Estimates, from a fitted model

compound | ML-estimated Debye temperature [K]
MnRh2Ga2C: 325
EuNi2Sb2: 213
K5SiAs3: 196
Ag3S3Cu: 181
Co1.63Fe0.37CrGa (F-43m, #216): 394
CsPm2SiNO4: 349
LaCu4P12 (Im-3, #204): 463
SiClO: 239